{"compound": "Ca3Si2Sn2Pd4Rh5", "space_group": "Pmm2", "method": "ML-r2SCAN", "lowest plasma frequency [eV]": 2.4}
{"compound": "ZrW2", "space_group": "P4/nmm", "method": "ML-r2SCAN", "lowest plasma frequency [eV]": 4.1}